Calculated results with some random noise added

crystal  space group  system  method  remark  transition level above valence band (0/-1) [eV]
monoclinic hafnium oxide  P21/c, #14  fluorine in an interstitial position (F_{i})  approximate HSE06 hybrid DFT  the host may rearrange around F_i(0); F_i can rearrange into a lower defect  1.55